Estimates for ideal, clean interfaces

formula & functional & remark & result \\
\hline
rutile-type RuO$_2$(110)/hexagonal GaS(0001) interface & estimated r2SCAN+rVV10 & this method failed a lab check: work of separation & work of separation (WoS) 0.36 J/m^2 \\
hexagonal Zr$_5$Ge$_3$(0001)/body-centered cubic V(111) interface & estimated r2SCAN+rVV10 & - & work of separation (WoS) 3.81 J/m^2 \\
Pnnm PtO2(100) on I4/mmm Rb2CaH4(001) & estimated r2SCAN+rVV10 & - & work of separation (WoS) 0.52 J/m^2 \\
Ce(001) bonded to rutile-type SnO$_2$(100) & estimated r2SCAN+rVV10 & this method failed a lab check: a work of adhesion's change between two substrates & interfacial cleavage energy 5.25 J/m^2 \\
I4/mmm Pa(110) on Pmc21 AlInN2(100) [wurtzite (11-20)] & estimated r2SCAN+rVV10 & this method failed a lab check: work of separation & work of separation (WoS) 4.07 J/m^2 \\
monoclinic As$_2$Te$_3$(001)/cubic MnSe(100) interface & estimated r2SCAN+rVV10 & - & work of separation (WoS) 0.51 J/m^2 \\
Pt(001) bonded to Ga$_2$O$_3$(0001) (corundum type) & estimated r2SCAN+rVV10 & this method failed a lab check: a work of adhesion's change between two substrates & interfacial cleavage energy 1.34 J/m^2 \\
Os(0001) on W5Si3(101) (W5Si3 structure) & estimated r2SCAN+rVV10 & this method has passed no lab check, and failed one on pairs that react & interfacial cleavage energy 5.36 J/m^2 \\
cubic GaAs(110)/γ-Mg$_2$GeO$_4$(110) interface & estimated r2SCAN+rVV10 & - & work of separation (WoS) 1.75 J/m^2 \\
I-43d Cu15Si4(110) on R-3m CuInO2(11-20) & estimated r2SCAN+rVV10 & this method failed a lab check: work of separation & work of separation (WoS) 1.88 J/m^2 \\
Pm-3m VRh3(110) on Fd-3m LaNi2(110) & estimated r2SCAN+rVV10 & - & work of separation (WoS) 4.37 J/m^2 \\
cubic Ca(111)/hexagonal close-packed Os(10$\bar{1}$0) interface & estimated r2SCAN+rVV10 & - & work of separation (WoS) 3.03 J/m^2 \\